Task: estimate the ML-r²SCAN+rVV10 result for F-43m AlP(110) on top of Fm-3m CaO(100) (remark: this method failed a lab check).
Answer: work of separation 0.8 J/m²